ML-DFT (r2SCAN) predicts that LiBa2InO4 in R3m has a bulk modulus of 78 GPa.
ML-r²SCAN+rVV10 gives Ca₂ZnSb₂PbWO₁₀ in No. 7 a bulk modulus of 87 GPa.